Machine-learning estimates, not calculations

Task: estimate the surrogate r²SCAN+rVV10 result for Pnma Ir2Si(100) on I4/mmm SrGa4(101).
Answer: work of separation 3.5 J/m²

Q: What does surrogate r²SCAN+rVV10 give for a P4/mmm MnAl (001)/P4$_{2}$/mnm MgH$_{2}$ (100) stack (remark: this method failed a lab check: work of separation)?
A: The work of separation is 1.5 J/m².

Task: estimate the surrogate r²SCAN+rVV10 result for Au(111) on ScN(001) (rock salt structure) (remark: this method failed its lab check).
Answer: work of separation 1.2 J/m²

Task: estimate the surrogate r²SCAN+rVV10 result for Rh(001) on Sn-ended SrSnO3(010) (orthorhombic perovskite structure) (remark: this method failed a lab check: a work of adhesion's change between two substrates).
Answer: work of separation 2.3 J/m²

Task: estimate the surrogate r²SCAN+rVV10 result for Fd-3m LaRh2(111) on Fm-3m NaI(100) (remark: this method failed a lab check: work of separation).
Answer: work of separation 0.7 J/m²

Q: What does surrogate r²SCAN+rVV10 give for Cmcm BaPd(010) on Cmcm NbB(111)?
A: The work of separation is 1.5 J/m².

Q: What does surrogate r²SCAN+rVV10 give for an I4$_{1}$md NbAs (001)/C2/c BiVO$_{4}$ (010) stack (remark: this method failed a lab check: work of separation)?
A: The work of separation is 2.3 J/m².

Q: What does surrogate r²SCAN+rVV10 give for Fm-3m Pt(111) on Fm-3m BaF2(111) (remark: this method failed a lab check: work of separation)?
A: The work of separation is 0.6 J/m².

Task: estimate the surrogate r²SCAN+rVV10 result for a P4/mmm MnAl (001)/Cmcm YGe (111) stack.
Answer: work of separation 2.5 J/m²

Task: estimate the surrogate r²SCAN+rVV10 result for a P6$_{3}$/mmc AlTi$_{4}$N$_{3}$ (0001)/R-3m Ti$_{8}$C$_{5}$ (01-15) stack.
Answer: work of separation 3.9 J/m²